Estimated by a model fitted to DFT

crystal  theory  remark  W_sep [J m-2]
I4/mcm TiSb2(110) on Fd-3m Si(110)  estimated r2SCAN+rVV10  this method failed a lab check: work of separation  2
Bi(0001) (R-3m)/Pd3Te2(021) (Cmcm) junction  estimated r2SCAN+rVV10  -  1